Surrogate-model predictions for known or invented materials (not first-principles results):

Crystal, Space group, System, Theory, Remark, E(0/−) - E_VBM [eV]
tetragonal silver cadmium aluminum telluride (AgCd₂AlTe₄), No. 121, lithium atom occupying a cadmium lattice site, ML-r2SCAN+rVV10 with HSE06 band edges, further charges may be stable, 0.1
CaSe, Fm-3m, Cl on Se's site, ML-DD-RSH-CAM, further charges may be stable, 3.8
tetragonal LaCuOS, No. 129, fluorine atom occupying a sulfur lattice site, ML-HSE06, further charges may be stable, 1.5
LaF3, Immm, Zr on La's site, ML-HSE06, further charges may be stable, 8.5
orthorhombic barium strontium yttrium sulfide (BaSrY₂S₅), No. 58, strontium-site vacancy, ML-r2SCAN+rVV10 with HSE06 band edges, further charges may be stable, 0.6
GaP, F-43m, C on P's site, ML-HSE06, further charges may be stable, 0.0
hexagonal indium phosphide (InP), No. 186, magnesium atom occupying an indium lattice site, ML-HSE06, further charges may be stable, 0.1
orthorhombic BaSi₆ON₈, No. 44, potassium atom occupying a barium lattice site, ML-r2SCAN with HSE06 band edges, further charges may be stable, 1.1
Zn2Si2SbAs3, C2, Al on Si's site, ML-HSE06, further charges may be stable, 0.0
tetragonal Ra(NO₃)₂, No. 98, scandium atom occupying a radium lattice site, ML-DD-RSH-CAM, further charges may be stable, 7.0
rhombohedral strontium vanadium oxide (Sr₃V₂O₈), No. 167, oxygen-site vacancy, ML-DD-RSH-CAM, further charges may be stable, 6.1
Sr12As3Se2S4Cl3, I4/mmm, Cl vacancy, ML-DD-RSH-CAM, further charges may be stable, 2.6